Estimates for ideal, clean interfaces

hexagonal Zr3Al3C5(0001)/body-centered tetragonal In(101) interface by surrogate r2SCAN+rVV10 → work of separation 1.8 J/m²
orthorhombic CoB(210)/CsCl-type NdHg(110) interface by surrogate r2SCAN+rVV10 → work of separation 2.9 J/m²
Fm-3m CaSe(100) on R-3c TeO3(10-11) by surrogate r2SCAN+rVV10 → work of separation 1.5 J/m²
cubic TiRu(100)/orthorhombic antiperovskite Sr3SiO(010) interface by surrogate r2SCAN+rVV10 (remark: this method failed a lab check: work of separation) → work of separation 1.5 J/m²
Ti(0001) on TiSi-ended Ti5Si3(0001) (Mn5Si3 structure) by surrogate r2SCAN+rVV10 (remark: this method has passed no lab check, and failed one on pairs that react) → work of separation 4.3 J/m²
trigonal PtSe2(0001)/tetragonal CuAl2(211) interface by surrogate r2SCAN+rVV10 → work of separation 0.9 J/m²
antifluorite Be2C(111)/orthorhombic Ca2Sn(100) interface by surrogate r2SCAN+rVV10 → work of separation 0.7 J/m²
tetragonal Sr4As2O(001)/cubic BAs(100) interface by surrogate r2SCAN+rVV10 → work of separation 1.4 J/m²
Cu3Au(111) on LaAlO3(10−10) (rhombohedral perovskite structure) by surrogate r2SCAN+rVV10 (remark: this method failed a lab check: a work of adhesion's change between two substrates) → work of separation 0.9 J/m²
tetragonal Ta3B2(111)/hcp Os(10-10) interface by surrogate r2SCAN+rVV10 → work of separation 6.6 J/m²
cubic Ir(110)/cubic La2Hf2O7(110) interface by surrogate r2SCAN+rVV10 (remark: this method failed a lab check: work of separation) → work of separation 1.5 J/m²
orthorhombic NiGe(001)/δ-Ni2Si(100) interface by surrogate r2SCAN+rVV10 → work of separation 2.9 J/m²